Machine-learning estimates, not calculations

At the surrogate r2SCAN+rVV10 level, R-3m SrSn2As2 (0001) with a P6/mmm LaZn5 (0001) overlayer shows an interface separation energy of 1.05 J/m^2.

According to surrogate r2SCAN+rVV10, P4/nmm TaMoN(001) on Pna21 BiInO3(010) (remark: this method failed a lab check: work of separation) has an interface separation energy of 1.79 J/m^2.